Machine-learning estimates, not calculations

polar orthorhombic HfO2 (Pca21), vacancy left by a missing Hf atom next to Fe substituting for Hf / ML-HSE06 / binding energy of the complex formed via Fe_Hf(0) + v_Hf(0) → Fe_Hf–v_Hf(0) 0.57 eV
3C-SiC, nearest-neighbor pair of In in place of one Si atom and Cd in place of one Si atom / ML-predicted HSE06 (remark: shallow levels aren't counted) / +1/0 ionization level above the VBM 0.03 eV
α-Al2O3, complex of calcium in place of one aluminum atom and substitutional tungsten on the aluminum sublattice / estimated HSE06 / binding energy for Ca_Al(-1) + W_Al(+3) → Ca_Al–W_Al(+2) 1.5 eV
Si, Sb_Si-V_Si pair [-2], diamond-cubic / estimated HSE06 / migration energy 1.32 eV